ML estimates for known or invented materials.

* FPdSi3 (I4mm, no. 107): ML-DFT (r2SCAN) opaque-surface solar absorptance α_sol 44.3 %
* BaPt3V (P4mm, no. 99): ML-DFT (r2SCAN) opaque-surface solar absorptance α_sol 43.9 %
* YTiPd2Cu (I-4m2, no. 119): ML-DFT (r2SCAN) opaque-surface solar absorptance α_sol 44.1 %
* Sm2RuGe (Amm2, no. 38): ML-DFT (r2SCAN) opaque-surface solar absorptance α_sol 41.8 %
* ScNi3 (I4/mmm, no. 139): ML-DFT (r2SCAN) opaque-surface solar absorptance α_sol 40.2 %
* Sc4Bi2AsP (P2/m, no. 10): ML-DFT (r2SCAN) opaque-surface solar absorptance α_sol 56.3 %
* HfTiAg4Al2 (P4/mmm, no. 123): ML-DFT (r2SCAN) opaque-surface solar absorptance α_sol 48.4 %
* BiFeRhZn (F-43m, no. 216): ML-DFT (r2SCAN) opaque-surface solar absorptance α_sol 42.6 %
* Sr2Y2Bi2As (I4/mmm, no. 139): ML-r2SCAN+rVV10 opaque-surface solar absorptance α_sol 63.4 %
* Ti2Cu9Ge (P4/mmm, no. 123): ML-DFT (r2SCAN) opaque-surface solar absorptance α_sol 40.3 %
* HfZr4MnAl7 (Iba2, no. 45): ML-DFT (r2SCAN) opaque-surface solar absorptance α_sol 45.0 %
* Mg2Zr4TaN6 (Cc, no. 9): ML-DFT (r2SCAN) opaque-surface solar absorptance α_sol 38.6 %